## junction between In<sub>x</sub>Ga<sub>1−x</sub>As (x = 0.6875) and In<sub>x</sub>Al<sub>1−x</sub>As (x = 0.125) grown on InP(001)
ML-HSE06 + spin-orbit coupling results
remark: this method failed a lab check
valence band offset of In<sub>0.6875</sub>Ga<sub>0.3125</sub>As with respect to In<sub>0.125</sub>Al<sub>0.875</sub>As: 0.39 eV

## Zn0.1875Mg0.8125Se/In0.875Ga0.125P on In0.375Ga0.625As(001)
ML-HSE06 + spin-orbit coupling results
remark: this method failed a lab check
valence band offset of Zn<sub>0.1875</sub>Mg<sub>0.8125</sub>Se with respect to In<sub>0.875</sub>Ga<sub>0.125</sub>P: -1.16 eV

## junction between InAs and Cd<sub>x</sub>Mg<sub>1−x</sub>Se (x = 0.75) grown on InAs(001)
ML-HSE06 + spin-orbit coupling results
remark: this method failed a lab check
valence band offset of InAs with respect to Cd<sub>0.75</sub>Mg<sub>0.25</sub>Se: 0.96 eV

## AlAs0.875Sb0.125/Al0.8125Ga0.1875P0.875Sb0.125 on Si0.5Ge0.5(001)
ML-HSE06 + spin-orbit coupling results
remark: this method failed a lab check
valence band offset of AlAs<sub>0.875</sub>Sb<sub>0.125</sub> with respect to Al<sub>0.8125</sub>Ga<sub>0.1875</sub>P<sub>0.875</sub>Sb<sub>0.125</sub>: 0.33 eV

## In0.25Al0.6875Ga0.0625As/ZnSe0.75Te0.25 on AlAs0.8125P0.1875(001)
ML-HSE06 + spin-orbit coupling results
remark: this method failed a lab check
valence band offset of In<sub>0.25</sub>Al<sub>0.6875</sub>Ga<sub>0.0625</sub>As with respect to ZnSe<sub>0.75</sub>Te<sub>0.25</sub>: 0.23 eV

## junction between Al<sub>x</sub>Ga<sub>1−x</sub>As (x = 0.4375) and InP grown on AlAs<sub>0.75</sub>P<sub>0.25</sub>(001)
ML-HSE06 + spin-orbit coupling results
remark: this method failed a lab check
valence band offset of Al<sub>0.4375</sub>Ga<sub>0.5625</sub>As with respect to InP: 0.05 eV

## junction between In<sub>0.3125</sub>Ga<sub>0.6875</sub>As<sub>0.75</sub>Sb<sub>0.25</sub> and Al<sub>0.125</sub>Ga<sub>0.875</sub>As<sub>0.625</sub>Sb<sub>0.375</sub> grown on InP(001)
ML-HSE06 + spin-orbit coupling results
remark: this method failed a lab check
valence band offset of In<sub>0.3125</sub>Ga<sub>0.6875</sub>As<sub>0.75</sub>Sb<sub>0.25</sub> with respect to Al<sub>0.125</sub>Ga<sub>0.875</sub>As<sub>0.625</sub>Sb<sub>0.375</sub>: -0.02 eV

## junction between Si<sub>1−x</sub>Ge<sub>x</sub> (x = 0.9375) and Si<sub>1−x</sub>Ge<sub>x</sub> (x = 0.75) grown on Ge(110)
ML-HSE06 + spin-orbit coupling results
remark: this method failed a lab check
valence band offset of Si<sub>0.0625</sub>Ge<sub>0.9375</sub> with respect to Si<sub>0.25</sub>Ge<sub>0.75</sub>: 0.12 eV

## junction between In<sub>0.8125</sub>Ga<sub>0.1875</sub>As<sub>0.9375</sub>P<sub>0.0625</sub> and CdS<sub>1−x</sub>Te<sub>x</sub> (x = 0.375) grown on InP(001)
ML-HSE06 + spin-orbit coupling results
remark: this method failed a lab check
valence band offset of In<sub>0.8125</sub>Ga<sub>0.1875</sub>As<sub>0.9375</sub>P<sub>0.0625</sub> with respect to CdS<sub>0.625</sub>Te<sub>0.375</sub>: 0.39 eV

## junction between In<sub>0.375</sub>Al<sub>0.625</sub>As<sub>0.75</sub>P<sub>0.25</sub> and In<sub>0.25</sub>Al<sub>0.6875</sub>Ga<sub>0.0625</sub>As<sub>0.9375</sub>P<sub>0.0625</sub> grown on InP(001)
ML-HSE06 + spin-orbit coupling results
remark: this method failed a lab check
valence band offset of In<sub>0.375</sub>Al<sub>0.625</sub>As<sub>0.75</sub>P<sub>0.25</sub> with respect to In<sub>0.25</sub>Al<sub>0.6875</sub>Ga<sub>0.0625</sub>As<sub>0.9375</sub>P<sub>0.0625</sub>: -0.04 eV

## junction between AlP and In<sub>0.5</sub>Al<sub>0.125</sub>Ga<sub>0.375</sub>P grown on GaAs(001)
ML-HSE06 + spin-orbit coupling results
remark: this method failed a lab check
valence band offset of AlP with respect to In<sub>0.5</sub>Al<sub>0.125</sub>Ga<sub>0.375</sub>P: -0.34 eV

## junction between In<sub>x</sub>Ga<sub>1−x</sub>P (x = 0.25) and GaAs<sub>1−x</sub>P<sub>x</sub> (x = 0.9375) grown on AlAs<sub>0.6875</sub>P<sub>0.3125</sub>(001)
ML-HSE06 + spin-orbit coupling results
remark: this method failed a lab check
valence band offset of In<sub>0.25</sub>Ga<sub>0.75</sub>P with respect to GaAs<sub>0.0625</sub>P<sub>0.9375</sub>: -0.12 eV

## junction between Hg<sub>x</sub>Mg<sub>1−x</sub>Se (x = 0.25) and Hg<sub>0.375</sub>Zn<sub>0.0625</sub>Mg<sub>0.5625</sub>Se grown on GaAs(001)
ML-HSE06 + spin-orbit coupling results
remark: this method failed a lab check
valence band offset of Hg<sub>0.25</sub>Mg<sub>0.75</sub>Se with respect to Hg<sub>0.375</sub>Zn<sub>0.0625</sub>Mg<sub>0.5625</sub>Se: -0.21 eV

## InAs/In0.5Al0.5As0.5Sb0.5 on GaSb(001)
ML-HSE06 + spin-orbit coupling results
remark: this method failed a lab check
valence band offset of InAs with respect to In<sub>0.5</sub>Al<sub>0.5</sub>As<sub>0.5</sub>Sb<sub>0.5</sub>: -0.12 eV

## junction between In<sub>x</sub>Ga<sub>1−x</sub>P (x = 0.8125) and In<sub>x</sub>Al<sub>1−x</sub>As (x = 0.4375) grown on InP(001)
ML-HSE06 + spin-orbit coupling results
remark: this method failed a lab check
valence band offset of In<sub>0.8125</sub>Ga<sub>0.1875</sub>P with respect to In<sub>0.4375</sub>Al<sub>0.5625</sub>As: -0.10 eV

## junction between In<sub>0.1875</sub>Al<sub>0.8125</sub>As<sub>0.8125</sub>Sb<sub>0.1875</sub> and GaP grown on GaAs(001)
ML-HSE06 + spin-orbit coupling results
remark: this method failed a lab check
valence band offset of In<sub>0.1875</sub>Al<sub>0.8125</sub>As<sub>0.8125</sub>Sb<sub>0.1875</sub> with respect to GaP: 0.26 eV